{"compound": "HgSe4SnTl2", "space_group": "I-42m", "method": "ML-r2SCAN and r2SCAN+rVV10", "static relative permittivity": 28.4}
{"compound": "crystalline NbZrN2 electrode on a-HfO2, with 7 O/nm² at the interface", "method": "ML-DFT (r2SCAN)", "remark": "a learned potential made the glass; this method failed a lab check", "effective metal work function [eV]": 4.67}
{"compound": "P2Ru2S", "space_group": "P-3m1", "method": "ML-r2SCAN+rVV10", "modulus of rigidity [GPa]": 76}
{"compound": "NbO4Sc", "space_group": "P2/c", "system": "Sn dopant on a Sc site", "method": "an ML model of the study of a defect (r2SCAN, against HSE06's band edges)", "remark": "further charges may be stable", "formation energy of the defect with the Fermi level at mid-gap, under growth conditions that favour it [eV]": -0.89}